Estimates, from a fitted model

# ML-estimated band gap [eV]; ML-estimated Debye temperature [K]; ML-estimated thermal conductivity λ [W/(m K)]
TlAlS₂, 2.74 200 1.05
AsBa₂N₃, 2.35 287 3.14
Ag₅CsS₃, 1.26 164 0.228
Cd₃NdSb₃, 0.19 192 1.49
ScTa₁.₇₅P₀.₂₅NO₅, 2.68 465 2.61
Rb2Sr3MnAs2O11, 2.31 339 1.38
GdH₂BrO₅, 4.95 302 1.43
Ag₀.₆In₀.₉Sn₀.₄Se₂, 1.05 185 0.441
NaCrO6Se2 (C2/c), 2.99 360 2.33
cubic AgCu₃TiTe₄ (P4̄3m), 0.99 210 1.30
Cs2NaBiI6, 1.85 113 0.273
SnS0.7O0.3, 1.18 227 1.27
triclinic Ga₂BaSiO₆ (P1), 5.18 455 2.56
Ga2GeAg2S6, 2.73 253 0.70
tetragonal Ca₂NiAg₂Se₂O₂ (I4/mmm), 1.31 231 1.51
Na₂Ge₁.₈Si₀.₂Se₅, 2.38 178 0.82
ZnEuGeSe₄, 2.15 207 1.17
TiGd₂CaO₆, 3.94 460 2.06
H0.94K0.06Br (Fm-3m), 6.35 144 1.11
BiLiTe₂S₆, 1.28 199 0.87
Zn0.95Cr0.05I2O6, 3.23 232 1.41
K2InBiSe4, 1.43 190 0.63
DyAgCs₂Cl₆, 5.04 169 0.459
Li₀.₇₈Ag₀.₂₂AlO₂, 5.16 573 4.21